Rough figures, taken from calculations and perturbed at random

approximate HSE06 predicts that a vacancy on the N site beside Be replacing an Al atom in 2H-AlN has an energy of the 0/-1 transition above the valence band top of 4.64 eV. approximate HSE06 predicts that the F_O-Hf_Si complex in α-quartz SiO2 has a +1/-1 thermodynamic level (from VBM) of 5.52 eV. approximate HSE06 gives the C_O-C_O pair in polar orthorhombic HfO2 [Pca21] (remark: a level of C_O–C_O may be missing) a position of the +1/0 level above the VBM of 3.83 eV.